Machine-learning estimates, not calculations

ZrW2(111)/rhombohedral Al2O3(0001); estimated r²SCAN+rVV10 (remark: this method failed a lab check: work of separation); ideal work of separation: 2.58 J/m^2
P4/mmm CuAu(101) on Fm-3m TaN(100); estimated r²SCAN+rVV10; ideal work of separation: 2.17 J/m^2
Ir(001) on YF3(010) (β-YF3 structure); estimated r²SCAN+rVV10 (remark: this method failed a lab check: a work of adhesion's change between two substrates); ideal work of separation: 0.48 J/m^2
P-3m1 SiTe2(10-10) on I4/mmm NbPd3(001); estimated r²SCAN+rVV10; ideal work of separation: 2.58 J/m^2
RuO2(110)/Cr5B3(112); estimated r²SCAN+rVV10; ideal work of separation: 4.25 J/m^2
P-3m1 Ge2Sb2Te5(0001) on F-43m ZnS(111)B; estimated r²SCAN+rVV10; ideal work of separation: 0.38 J/m^2
Pm-3m YB6(110) on F-43m NiMnSb(110); estimated r²SCAN+rVV10; ideal work of separation: 2.82 J/m^2
ThP(100)/MgAl2O4(100); estimated r²SCAN+rVV10 (remark: this method failed a lab check: work of separation); ideal work of separation: 1.94 J/m^2